Estimates, from a fitted model

Columns: ML-estimated lattice constant a [Angstrom]; ML-estimated Young's modulus E [GPa]; ML-estimated Debye temperature [K]; ML-estimated ΔH_f [eV/atom]
Cu0.83In0.17 (Fm-3m, No. 225): 5.59 116 291 -0.03
GdPd5 (R-3m, No. 166): 5.00 150 270 -0.50
Y2Ti0.1Fe16.9N3.1 (R-3m, No. 166): 8.2 188 399 -0.23
Im-3m V0.78Ta0.22: 4.40 119 303 -0.07
KYbO2 (R-3m, No. 166): 3.49 128 372 -3.01
Im-3 CaFe4P12: 7.8 264 682 -0.53
Pb3CoTaO7 (I4/mmm, No. 139): 5.38 116 272 -1.79
Rb4Cu6Te5 (P-62c, No. 190): 6.6 36.6 169 -0.59
P42/mnm LiCuRhF6: 4.93 71 355 -2.15
R3c Cs2LiBiMo3O12: 10.7 42.4 230 -2.05
Yb3Cu2 (P4/mbm, No. 127): 8.5 35.9 153 -0.21
YCu2MnO4 (P-3m1, No. 164): 3.77 114 388 -2.08
La0.9Ce0.1Br2.25I0.75 (P6_3/m, No. 176): 10.1 32.3 163 -2.21
Bi3AlNiS7 (P6_3, No. 173): 7.6 61 224 -0.56
CuRh2Se3.7Te0.3 (Fd-3m, No. 227): 10.4 65 195 -0.44
ScGeTe3 (R-3, No. 148): 7.1 43.8 190 -0.74